Estimated by a model fitted to DFT

We ran ML-estimated r2SCAN on Br on interstitial sites, q = -1 in WSe2 (bulk 2H) and found that its migration barrier is 1.12 eV.